Compound, Symmetry, Theory, Result
NaYO2(100) slab, C2/c, an ML model of the study of adsorption in HSE06 (starting from r2SCAN's structures), H2O adsorption energy (HSE06) -0.73 eV
RbV3Cr7SnO19(112) slab, I4mm, ML-RPBE, E_ads(H) from RPBE -0.71 eV